Rough figures, taken from calculations and perturbed at random.

The approximate r2SCAN+rVV10 with HSE06 band edges result for the electron barrier from the substrate into the film of cubic BAs(110) grown on trigonal SiO2(01-11) is -2.05 eV.
Entry for cubic AlAs(100) grown on tetragonal Cu2CdSnTe4(001): approximate r2SCAN+rVV10 with HSE06 band edges electron barrier from the substrate into the film = about 1.23 eV.
Checked the approximate r2SCAN+rVV10 with HSE06 band edges electron barrier from the substrate into the film for cubic GeTe(100) grown on cubic MgRh2O4(100) and got -1.8 eV.
For the electron barrier from the substrate into the film for cubic GaP(110) grown on rhombohedral CaSnO3(01-12), the approximate r2SCAN+rVV10 with HSE06 band edges value is about 0.3 eV.
The predicted electron barrier from the substrate into the film for orthorhombic PtGeSe(010) grown on cubic SrZrO3(100), using approximate r2SCAN+rVV10 with HSE06 band edges, is about -3.6 eV.
